| Formula | Space group | Functional | Work function [eV] |
|---|---|---|---|
| Ti₃FeNi₂ (110) | Cmmm, orthorhombic | ML-DFT-r2SCAN | 3.7 |